BAsO4 in R3c was studied in ML-r2SCAN, where its formation enthalpy equals -1.75 eV per atom. WSSe monolayer (S side down) supported on HfSiS was studied in ML-r2SCAN+rVV10 with HSE06 band edges (remark: this method failed a lab check), where its barrier height Φ_Bn equals 0.79 eV. Within ML-r2SCAN, MgPt2Pd3 in P4mm is found to have an electrical resistivity at 300 K of 12.4 μΩ cm. Within ML-r2SCAN with hybrid band edges, amorphous Hf0.8Y0.2O1.16N0.5 on Ge (remark: a learned potential made the glass; this method failed a lab check) is found to have a ΔE_c (Hf0.8Y0.2O1.16N0.5 relative to Ge) of 2.02 eV. Within ML-r2SCAN+rVV10, La2SiCl2 in R-3m is found to have a hole effective mass of 2.09 mₑ. Within ML-r2SCAN+rVV10 with HSE06 band edges, TiSi2(010) (Cmcm) on top of Ca2Sn(100) (remark: this method failed a lab check) is found to have a barrier height Φ_Bn of 0.36 eV. Within ML-r2SCAN, Sm3Ag3Se2S4 in I41md is found to have a static dielectric constant ε_0 of 19.7. BaZrO3(100) covered by AgInSe2(101) was studied in ML-r2SCAN+rVV10 (remark: this method failed a lab check), where its work per unit area to separate the interface into two free surfaces equals 0.72 J m⁻². Within ML-r2SCAN, hydrogen in titanium at 400 K is found to have a GB segregation free energy of 0.00 eV. Sr2PdCu2 in C2/m was studied in ML-r2SCAN, where its formation enthalpy equals -0.25 eV per atom. Within ML-r2SCAN, the (011) surface plane of Al2CoPd7W in Pnma is found to have an E_ad of N using r²SCAN of -0.69 eV. The (211) surface plane of NbMn in Pm-3m was studied in ML-r2SCAN, where its E_surf equals 3.18 J m⁻². Li3In4Rh2S12 in P21 was studied in ML-r2SCAN+rVV10, where its mean κ_lat at 300 K with no phonon–isotope scattering (r2SCAN phonon BTE) equals 1.94 W/(m·K). Within ML-r2SCAN, iridium dissolved at low concentration in Cu is found to have an enthalpy of solution from the pure element of 0.34 eV. non-crystalline Te-S-Ge-Ru (30 at.% S, 29 at.% Ge and 11 at.% Ru, balance Te) was studied in ML-r2SCAN+D3 (remark: a learned potential made the glass), where its formation energy equals -0.25 eV per atom. the interface between Lu and a-HfO2 was studied in ML-r2SCAN (remark: a learned potential made the glass), where its unrelaxed work of adhesion equals 4.46 J m⁻².